This document contains no calculations or measurements, only machine-learned estimates of what each named method would give. Some random noise has been added.

In the case of a single Au interstitial at the plane of contact between HfN and Si(111) (remark: an idealized interface), the segregation energy from ML-predicted r2SCAN is -2.78 eV.
Going by ML-predicted r2SCAN, the interface segregation energy (referenced to the dopant inside the semiconductor, negative if the best interface site attracts it) for Ti at an interstitial site at the interface of PtGe on Si(111) (remark: an idealized interface) should be -1.5 eV.
The ML-predicted r2SCAN dopant segregation energy for the F_i defect at an interface site in the Zr2Si/Ge(111) stack (remark: an idealized interface) is about -2.5 eV.
This section concerns the H_i defect located at the Ge(110)/Ni2Si boundary (remark: an idealized interface), whose interfacial dopant segregation energy in ML-predicted r2SCAN is about -1.1 eV.
Result for the Na interstitial at an interface site in the BaGe (relaxed from COD 2311050)/Si(111) stack (remark: an idealized interface), ML-predicted r2SCAN level, interface segregation energy (referenced to the dopant inside the semiconductor, negative if the best interface site attracts it): about -1.33 eV.
What does ML-predicted r2SCAN give for the interfacial segregation energy of an interstitial Cu atom at the interface of V2C (relaxed from COD 1533881) on Si(001) (remark: an idealized interface)? -1.47 eV.
For a single Zn atom replacing Si located at the Si(110)/LaGa2 boundary (remark: an idealized interface), we find the ML-predicted r2SCAN dopant segregation energy (best interface site relative to the semiconductor interior, negative if the interface is preferred) to be -1.94 eV.
Density functional theory with ML-predicted r2SCAN puts the solute segregation energy (energy with the dopant at its preferred interface site less that with it in the semiconductor) for Cl at an interstitial site at the plane of contact between Mo3Ge and Ge(110) (remark: an idealized interface) at -2.5 eV.
The segregation energy (negative when the best interface site is more stable than a site inside the semiconductor) obtained with ML-predicted r2SCAN for substitutional Sb on the Si site at an interface site in the Sc5Si3 (Mn5Si3 type)/Si(111) stack (remark: an idealized interface) is -0.8 eV.
Note that the ML-predicted r2SCAN segregation energy (minimum dopant energy over interface sites minus its energy within the semiconductor) for one vanadium atom in an interstitial position at the boundary between Ge(001) and a film of Er5Si3 (Mn5Si3 type) (remark: an idealized interface) is -2.36 eV.
The entry for an interstitial Cu atom in the interfacial region of amorphous Sc0.9Al0.1O1.5/Si(001) (remark: an idealized interface; a learned potential made the glass) records the ML-predicted r2SCAN segregation energy as about -0.6 eV.
The value we adopt for the ML-predicted r2SCAN segregation energy (energy change on moving the dopant from inside the semiconductor to its most stable interface site) of a single S atom replacing Si where Zr2Si meets Si(111) (remark: an idealized interface) is -2.19 eV.
[ML-predicted r2SCAN] The bulk-to-interface transfer energy (dopant energy at the best interface site minus that in the semiconductor) for an extra Cr atom between lattice sites at the junction of YGe and Si(111) (remark: an idealized interface) is -1.6 eV.
The value we adopt for the ML-predicted r2SCAN segregation energy (dopant energy at the best interface site minus that inside the semiconductor) of interstitial W where Rh2Ge meets Si(001) (remark: an idealized interface) is about -2.7 eV.
Going by ML-predicted r2SCAN, the bulk-to-interface segregation energy for O at an interstitial site at the interface of Pb (fcc) on Si(111) (remark: an idealized interface) should be -0.4 eV.
In ML-predicted r2SCAN, the segregation energy (final minus initial energy as the dopant leaves the semiconductor interior for the best interface site) associated with the Lu (hcp)/Si(001) heterointerface hosting In occupying one Si site (remark: an idealized interface) is -1.2 eV.
ML-predicted r2SCAN segregation energy for a substitutional Mg atom at the interface between Nb and SiGe(001) (remark: an idealized interface): -2.17 eV.
